## monoclinic GeNaNiSe3 (space group Cc, No. 9)
ML-r²SCAN results
cv at 298 K: 0.36 J/g·K

## tetragonal NbO20Sb6Ta (space group P-421m, No. 113)
ML-r²SCAN results
cv at 298 K: 0.38 J/g·K